Machine-learning estimates for real and hypothetical materials:

Calculations on H18Ru11C11N4O6F2 (P-1) with ML-r2SCAN + spin-orbit coupling yield an energy separation of the spin-split conduction bands of 0.0 meV. With ML-r2SCAN + spin-orbit coupling, we obtain for RbKAgSeCl (P4/nmm) an energy separation of the spin-split conduction bands of 0.0 meV. Calculations on Ca$_4$ZnO$_5$ (I4) with ML-r2SCAN + spin-orbit coupling yield an energy separation of the spin-split conduction bands of 0.0 meV. With ML-r2SCAN + spin-orbit coupling, we obtain for Ge$_3$H$_6$O$_2$ (Cc) an energy separation of the spin-split conduction bands of 3.2 meV. With ML-r2SCAN + spin-orbit coupling, we obtain for MoSe$_2$Br$_2$ (P2$_1$) an energy separation of the spin-split conduction bands of 2.8 meV. With ML-r2SCAN + spin-orbit coupling, we obtain for SrMgSnF6 (P312) an energy separation of the spin-split conduction bands of 0.0 meV. With ML-r2SCAN + spin-orbit coupling, we obtain for Li$_3$PO$_4$ (Pnma) an energy separation of the spin-split conduction bands of 0.0 meV. Calculations on Re$_2$Sb$_4$O$_{13}$ (P$\bar{1}$) with ML-r2SCAN + spin-orbit coupling yield an energy separation of the spin-split conduction bands of 0.0 meV.